Machine-learning estimates, not calculations

bulk hexagonal BN, first-neighbour pair formed by substitutional Ta on the B site and the N_B substitutional defect | ML-predicted HSE06 (remark: shallow levels aren't counted) | (+1/0) level measured from the valence band maximum 2.85 eV